Approximate values from a learned model for materials that may not exist.

When LaMnCoGe2 [I-4m2] is calculated with ML-DFT (r2SCAN), the modulus of elasticity in shear is 61 GPa.

We ran ML-DFT (r2SCAN) on the (010) surface plane of Co₇Sr₈ReF₄₀ [P1̄, No. 2] and found that its E_surf is 0.43 J m⁻².

When a β-Al₀.₇₅In₀.₅Ga₀.₇₅O₃/β-AlIn₀.₂₅Ga₀.₇₅O₃ heterostructure, strained to β-Al₀.₇₅In₀.₂₅GaO₃ (010) is calculated with an ML model of a dielectric-dependent hybrid + spin-orbit coupling (remark: this method failed a lab check), the valence-band offset (β-Al₀.₇₅In₀.₅Ga₀.₇₅O₃ minus β-AlIn₀.₂₅Ga₀.₇₅O₃) is 0.13 eV.

We ran ML-r²SCAN with HSE06 band edges on La₃In/GaN (0001) (remark: this method failed a lab check) and found that its n-SBH is 0.63 eV.

When Si₀.₃₆Al₀.₃₆B₀.₁₉Ca₀.₀₉O₁.₆₄ glass is calculated with ML-r²SCAN with HSE06's shift (remark: a learned potential made the glass; this method failed a lab check), the estimated E_Tauc is 6.73 eV.

We ran ML-r²SCAN+rVV10 with HSE06 band edges on LaOBr (001) covered by Ni (001) and found that its n-SBH is 1.42 eV.

When the (0001) surface plane of Ba₃V₂O₈ [R3̄m, No. 166] is calculated with ML-DFT (r2SCAN), the ionization potential is 4.60 eV.

We ran ML-r²SCAN with HSE06 band edges on Al vacancy in GdAlTeO6 [P-31c] (in the growth that favours it most) (remark: further charges may be stable) and found that its midgap formation energy is 4.10 eV.

When Cs₅AsP₄S₁₂ [P4₂/m, No. 84] is calculated with ML-DFT (r2SCAN), the ion-clamped dielectric constant (r²SCAN) is 3.92.

We ran ML-DFT (r2SCAN) on the (110) surface plane of MgZrCo₄ [F4̄3m, No. 216] and found that its E_surf is 2.17 J m⁻².

When GaAs0.5Sb0.5/Hg0.6875Mg0.3125S on InP(001) is calculated with ML-HSE06 + spin-orbit coupling (remark: this method failed a lab check), the valence-band offset (GaAs₀.₅Sb₀.₅ minus Hg₀.₆₈₇₅Mg₀.₃₁₂₅S) is 1.29 eV.

When Rb4LaNp3S8 [R-3m] is calculated with ML-r²SCAN+rVV10, the hole effective mass mh* is 1.27 m_0.

When a BaNb₄O₆ (001)/CaIn₂P₂ (0001) junction is calculated with ML-r²SCAN+rVV10 (remark: this method failed a lab check), the interface separation energy is 1.15 J m⁻².

We ran an ML model of a dielectric-dependent hybrid + spin-orbit coupling on a SrHfO₃/Ba₀.₅Pb₀.₅Sn₀.₂₅Ti₀.₇₅O₃ heterostructure, strained to BaTiO₃ (001) (remark: this method failed a lab check) and found that its conduction-band offset (Ba₀.₅Pb₀.₅Sn₀.₂₅Ti₀.₇₅O₃ minus SrHfO₃) is -2.45 eV.

We ran ML-r²SCAN+rVV10 on the (110) surface plane of GeHf₃S₆ [C2/c, No. 15] and found that its work function is 4.53 eV.

We ran ML-DFT-PBEsol on CoNi₇Pt₄ [P1̄, No. 2] and found that its electron-phonon resistivity at 300 K is 5.8 μΩ·cm.